Machine-learning estimates, not calculations

Formula & System & Method & Migration barrier [eV] \\
\hline
fcc Au & Lu–vacancy pair moving on the Au sublattice & ML-predicted DFT-r2SCAN & 1.27 \\